Predictions of a model fitted to DFT

Calculations on a S_{Cl} center in monoclinic ErMoO4Cl [C2/m, monoclinic] with ML-r2SCAN with HSE06 band edges (remark: further charges may be stable; 4f levels left out) yield an E(0/-1) - E_VBM of 2.5 eV.